# Surrogate-model predictions for known or invented materials

We ran ML-RPBE on the (0 0 1) face of Eu$_{2}$CoGe$_{2}$Ir$_{5}$ (No. 25) and found that its ΔE$_{ads}$(OH) at the RPBE level is -0.6 eV.
We ran ML-r2SCAN on Y7InS5 (Cmcm) and found that its electrical resistivity at 300 K is 87 μΩ-cm.
We ran ML-r2SCAN+rVV10 on 2L-TaCoTe$_{3}$ (remark: this method failed a lab check) and found that its W$_{sep}$ is 0.34 J/m².
When SrRu$_{2}$O$_{6}$ (No. 162) is calculated with ML-r2SCAN, the valence-band hole effective mass is 3.2 m₀.
We ran ML-r2SCAN on a neutral tin monovacancy in SrLi$_{2}$SnS$_{4}$ (No. 19) (Sn-rich growth conditions) and found that its formation energy E$_{f}$ is 3.7 eV.
We ran ML-r2SCAN with HSE06 band edges on the ZrRh$_{3}$/AlN(0001) metal-semiconductor junction (remark: this method failed a lab check) and found that its n-SBH is 3.1 eV.
We ran ML-r2SCAN+rVV10 on La$_{8}$SiSn$_{3}$Te$_{4}$ (No. 166) and found that its plasma energy is 1.2 eV.
We ran ML-r2SCAN+rVV10 with HSE06 band edges on hexagonal InN(10$\bar{1}$0) on a monoclinic InTaO$_{4}$(11$\bar{1}$) substrate and found that its hole barrier from the film into the substrate is 2.0 eV.